ML-r²SCAN gives Ag3MoSn2C2 (space group P3m1, trigonal) an elastic stiffness C44 of 21.1 GPa.

ML-r²SCAN predicts that Zr3AuZn3Si2 (space group R3m) has an elastic stiffness C44 of 80.3 GPa.

ML-r²SCAN predicts that Tm12TiSi12Ag3 (space group P-3m1, trigonal) has an elastic stiffness C44 of 55.6 GPa.

ML-r²SCAN gives Ag5SBr4 (space group I4/m) an elastic stiffness C44 of 9.1 GPa.

ML-r²SCAN gives Ta3NiCu (space group I4mm) an elastic stiffness C44 of 91.1 GPa.

ML-r²SCAN gives Ca4GeN4 (space group P-1, triclinic) an elastic stiffness C44 of 49.1 GPa.

ML-r²SCAN predicts that La2NiMnO6 (lanthanum nickel manganese oxide) (space group Fm-3m, cubic) has an elastic stiffness C44 of 101.2 GPa.

ML-r²SCAN gives K2PdS2 (space group P21, monoclinic) an elastic stiffness C44 of 13.4 GPa.

ML-r²SCAN gives MnWN2 (space group Cmm2, orthorhombic) an elastic stiffness C44 of 92.4 GPa.

ML-r²SCAN predicts that V6RhGa (space group Pm-3, cubic) has an elastic stiffness C44 of 82.0 GPa.

ML-r²SCAN predicts that Cs2PdS2 (space group Immm, orthorhombic) has an elastic stiffness C44 of 9.0 GPa.

ML-r²SCAN+rVV10 gives C9H11ClFNPd (space group P-1, triclinic) an elastic stiffness C44 of 6.9 GPa.

ML-r²SCAN predicts that Ni3V2Zn (space group P4/mmm, tetragonal) has an elastic stiffness C44 of 120.8 GPa.

ML-r²SCAN+rVV10 predicts that CrMnSb2 (space group P-6m2, hexagonal) has an elastic stiffness C44 of 46.4 GPa.

ML-r²SCAN gives Sc2MnGa4Si2 (space group I4/mmm) an elastic stiffness C44 of 52.7 GPa.

ML-r²SCAN gives Ni3Pb2Ga (space group P-3m1, trigonal) an elastic stiffness C44 of 18.6 GPa.

ML-r²SCAN gives BaAg3Ge (space group P4/nmm, tetragonal) an elastic stiffness C44 of 23.0 GPa.

ML-r²SCAN gives Hf3AlCoAg9O (space group P-62m, hexagonal) an elastic stiffness C44 of 37.9 GPa.

ML-r²SCAN gives BaPt2Al (space group R-3m, rhombohedral) an elastic stiffness C44 of 25.7 GPa.

ML-r²SCAN+U predicts that FeMnRuO6 (space group C2/c, monoclinic) has an elastic stiffness C44 of 95.4 GPa.

ML-r²SCAN predicts that Rh4Tl2In2Bi (space group P4/mmm, tetragonal) has an elastic stiffness C44 of 39.4 GPa.

ML-r²SCAN gives ordered K0.25Rb0.75N3 (space group I4/mcm, tetragonal) an elastic stiffness C44 of 10.4 GPa.

ML-r²SCAN gives FrCe(SO4)2 (space group P-3) an elastic stiffness C44 of 16.6 GPa.

ML-r²SCAN predicts that Hf5ZrN6 (space group P-3m1, trigonal) has an elastic stiffness C44 of 193.5 GPa.